Values estimated by a neural network for real and hypothetical materials (not first-principles results).

yttrium hafnium germanide (YHfGe₂) (Pmmm) by ML-r²SCAN → C44 54.0 GPa
Ge₆H₈AgN₃O₂ (P2₁) by ML-r2SCAN+rVV10 → C44 10.2 GPa
intermetallic Ca₆PdAg (R3̄m) by ML-r²SCAN → C44 11.4 GPa
intermetallic MgVPt₂ (P4/mmm) by ML-r²SCAN → C44 111.7 GPa
vanadium tungsten silicide (V₆WSi) (Pm3̄) by ML-r²SCAN → C44 82.0 GPa
copper nickel tin telluride (Cu₆NiSnTe₈) (F4̄3m) by ML-r²SCAN → C44 22.1 GPa
AgBaTeO₆ (C2) by ML-r²SCAN → C44 28.4 GPa
strontium platinum phosphide (SrPt₄P₆) (I4̄2m) by ML-r²SCAN → C44 59.4 GPa
C₁₅H₁₀AgN₅S₄ (P2₁) by ML-r2SCAN+rVV10 → C44 4.3 GPa
potassium cobalt oxide (K₁₁Co₁₃O₂₄) (P1) by ML-r2SCAN+U → C44 23.0 GPa
Ca₉Y₆In₉GaFe₇ (Ima2) by ML-r²SCAN → C44 31.2 GPa
intermetallic Er₂Sc₂Pt₂Rh (C2/m) by ML-r²SCAN → C44 39.9 GPa
zirconium rhenium palladium boride (ZrRePd₂B) (P4/mmm) by ML-r²SCAN → C44 62.1 GPa
intermetallic Nb₃Fe₅Zn₂ (P4/mbm) by ML-r²SCAN → C44 81.3 GPa
TiCr₂B₆Pt₆C₃ (I4/mmm) by ML-r²SCAN → C44 98.7 GPa
Ba2SrAs4 (Fdd2) by ML-r2SCAN+rVV10 and r2SCAN → C44 19.3 GPa